Surrogate-model predictions

According to surrogate r2SCAN+rVV10, Pnma BaI2(100) on R-3 MnTiO3(01-12) has a work of separation (WoS) of 0.5 J/m^2.
At the surrogate r2SCAN+rVV10 level, F-43m InP(100) on I-42m Cu2ZnGeS4(001) shows a work of separation (WoS) of 0.9 J/m^2.
At the surrogate r2SCAN+rVV10 level, tetragonal TiH$_{2}$ (101) with an AlB2-type YSi$_{2}$ (11$\bar{2}$0) overlayer shows a work of separation (WoS) of 1.5 J/m^2.
According to surrogate r2SCAN+rVV10, tetragonal Sr$_{2}$TiO$_{4}$ (001) with a tetragonal ZnSnP$_{2}$ (100) overlayer has a work of separation (WoS) of 0.3 J/m^2.
According to surrogate r2SCAN+rVV10, hexagonal CaIn$_{2}$P$_{2}$ (0001) with a cubic LaS (100) overlayer (remark: this method failed a lab check: work of separation) has a work of separation (WoS) of 1.4 J/m^2.
According to surrogate r2SCAN+rVV10, trigonal MgBe$_{2}$N$_{2}$ (0001) with a rhombohedral RbDyS$_{2}$ (0001) overlayer has a work of separation (WoS) of 0.2 J/m^2.
According to surrogate r2SCAN+rVV10, orthorhombic Cu$_{2}$SnTe$_{3}$ (010) with a body-centered tetragonal In (001) overlayer has a work of separation (WoS) of 0.7 J/m^2.
According to surrogate r2SCAN+rVV10, cubic InP (110) with a trigonal SrMg$_{2}$Sb$_{2}$ (0001) overlayer has a work of separation (WoS) of 0.8 J/m^2.
According to surrogate r2SCAN+rVV10, tetragonal MoSi$_{2}$ (110) with a hexagonal Ta$_{2}$GaC (0001) overlayer has a work of separation (WoS) of 5 J/m^2.
At the surrogate r2SCAN+rVV10 level, tetragonal Hf$_{2}$Ge (112) with a cubic HoTl (110) overlayer shows a work of separation (WoS) of 2.7 J/m^2.
According to surrogate r2SCAN+rVV10, tetragonal Ta$_{2}$Se (001) with a cubic TmAu (111) overlayer has a work of separation (WoS) of 1.3 J/m^2.
According to surrogate r2SCAN+rVV10, I4/mmm Gd2BiO2(001) on Cmc21 ZrGeTe4(010) (remark: this method failed a lab check: work of separation) has a work of separation (WoS) of 2 J/m^2.
At the surrogate r2SCAN+rVV10 level, rhombohedral Zr$_{3}$O (10$\bar{1}$1) with an orthorhombic Cr$_{3}$C$_{2}$ (001) overlayer shows a work of separation (WoS) of 3.9 J/m^2.
According to surrogate r2SCAN+rVV10, Pm-3m Ti3AlC(100) on F-43m AlAs(110) (remark: this method failed a lab check: work of separation) has a work of separation (WoS) of 1.8 J/m^2.
At the surrogate r2SCAN+rVV10 level, Cmcm VB(010) on Fm-3m ThN(100) shows a work of separation (WoS) of 2.5 J/m^2.
At the surrogate r2SCAN+rVV10 level, AgMg (110) in contact with TaSi$_{2}$ (0001) (remark: this method has passed no lab check, and failed one on pairs that react) shows an interfacial cleavage energy of 2.4 J/m^2.